Calculated results with some random noise added

{"formula": "monoclinic HfO2", "case": "O_i-O_i complex", "xc": "approximate HSE06", "remark": "O_i–O_i(-4) may not be converged", "ε(-2/-4) referenced to the valence band edge [eV]": 2.89}